ML-r²SCAN predicts that Y2Ga3CuSi5Pd4 (P63mc, No. 186) has a G of 51 GPa.